Estimated by a model fitted to DFT

Pm-3m LuPd (100)/Pm-3m NiAl (110) stack; estimated r²SCAN+rVV10; work of separation per unit area 3.1 J/m²
P2_13 PtAl (110)/Pm-3n W (110) stack; estimated r²SCAN+rVV10; work of separation per unit area 5 J/m²